* Ge5H10N2O8Zn in P-1: ML-r²SCAN+rVV10 shifted to the HSE06 gap refractive-index anisotropy at 589 nm 0.058
* triclinic VZn2CrW4O16 in P1, #1: ML-r²SCAN+U shifted to the HSE06 gap refractive-index anisotropy at 589 nm 0.29